## Ca3AuAs4 in Pnma
ML-r2SCAN+rVV10 results
predicted Eg (with SOC): 0.0 eV

## C2S2Cl4 in P21/c
ML-HSE results
predicted Eg (with SOC): 4.2 eV

## Bi₃YO₆ in Ia-3
ML-GW (G0W0@r2SCAN) results
predicted Eg (with SOC): 3.4 eV

## Ca2Ag3ZnGe4 in P-4m2
ML-r²SCAN results
predicted Eg (with SOC): 0.0 eV

## Y₂Cu₄Te₉Pd in I4/m
ML-r2SCAN+rVV10 results
predicted Eg (with SOC): 0.0 eV

## Ba3CaMg6Cr3PtO21 in I-4
ML-r2SCAN+U results
predicted Eg (with SOC): 1.8 eV

## zinc fluoride in Pa-3
ML-HSE results
predicted Eg (with SOC): 6.1 eV

## NiSbO₆Ta in Pbcn
ML-r2SCAN+U results
predicted Eg (with SOC): 3.1 eV

## Ag₃Sb₃ZrS₈ in R-3m
ML-HSE results
predicted Eg (with SOC): 0.8 eV

## PuZr₃Na₄S₈ in R-3m
ML-r²SCAN results
predicted Eg (with SOC): 0.0 eV

## CdPbBr4 in C2/m
ML-HSE results
predicted Eg (with SOC): 3.2 eV

## Sn₄Ga₂Zn₂Ba₃ in P-3m1
ML-HSE results
predicted Eg (with SOC): 0.0 eV

## GePd₆Pb₃NF₇ in Fm-3m
ML-r²SCAN results
predicted Eg (with SOC): 0.2 eV

## Ba6PdMg2 in P21/c
ML-r²SCAN results
predicted Eg (with SOC): 0.0 eV

## Ge₄As₂Pd₂Ru₃Pt in P4/mmm
ML-r²SCAN results
predicted Eg (with SOC): 0.0 eV

## potassium trichlorostannate in Pnma
ML-r2SCAN+rVV10 results
predicted Eg (with SOC): 3.1 eV